Estimates only: a machine-learned model predicted what each named method would give, and no value below is a calculation or measurement. Some random noise has been added.

The solute segregation energy (energy with the dopant at its preferred interface site less that with it in the semiconductor) obtained with surrogate r2SCAN meta-GGA for a-Hf0.6Mg0.4O1.6 on Si(001) with substitutional Zn at the interface (remark: an idealized interface; a learned potential made the glass) is -0.32 eV.
With exchange and correlation described by surrogate r2SCAN meta-GGA, the interfacial segregation energy (energy at the preferred interface site, taking the semiconductor interior as zero) for AuAl2 on SiGe(001) with a single Fe interstitial at the interface (remark: an idealized interface) is about -2.16 eV.
The interfacial dopant segregation energy obtained with surrogate r2SCAN meta-GGA for Bi substituting for Ge at the plane of contact between Ni3Ge (Cu3Au type) and Ge(111) (remark: an idealized interface) is -1.50 eV.
The dopant segregation energy (best interface site relative to the semiconductor interior, negative if the interface is preferred) obtained with surrogate r2SCAN meta-GGA for Bi occupying one Si site at the interface between alpha-FeSi2 and SiGe(001) (remark: an idealized interface) is -0.9 eV.
Method: surrogate r2SCAN meta-GGA; property: segregation energy (energy change on moving the dopant from inside the semiconductor to its most stable interface site); structure: N on the Si sublattice at the plane of contact between Sb (arsenic type) and Si(111) (remark: an idealized interface); value: -0.9 eV.
Result for an interface between TaB2 and SiGe(110) containing interstitial Ag (remark: an idealized interface), surrogate r2SCAN meta-GGA level, dopant segregation energy: -1.6 eV.
In the surrogate r2SCAN meta-GGA description of the Zr interstitial at the buried interface of ZrW2-covered Si(001) (remark: an idealized interface), the interfacial dopant segregation energy is -3.63 eV.
